Estimates for ideal, clean interfaces

At the ML-estimated r²SCAN+rVV10 level, orthorhombic KO(010) on top of orthorhombic Ca$_3$GeO(121) shows a work of separation of 0.7 J/m2.